Among its properties, CeCrAs₀.₆V₀.₄O has an ML-estimated thermal expansion coefficient of 11 10⁻⁶/K. Under ambient conditions, Rh3B has an ML-estimated linear thermal expansion coefficient of 8.2 10⁻⁶ K⁻¹. Hi all, just a reminder that the ML-estimated linear thermal expansivity of Na₀.₉₅Li₀.₀₅I is 49.4 10⁻⁶/K.